Rough figures, taken from calculations and perturbed at random

ferroelectric orthorhombic HfO2, one Ti atom in place of a host Hf atom and the Zr_Hf substitutional defect on neighbouring sites | approximate HSE06 | complex binding energy, Ti_Hf(0) + Zr_Hf(0) → Ti_Hf–Zr_Hf(0) 0.05 eV
wurtzite GaN, nearest-neighbor pair of a missing gallium atom and boron substituting for gallium | approximate HSE06 (remark: B_Ga–v_Ga can rearrange into a lower defect) | -2/-3 thermodynamic level (from VBM) 2.33 eV
corundum (Al2O3), C on Al's site | approximate HSE06 | thermodynamic 0/-1 level above the valence band 4.91 eV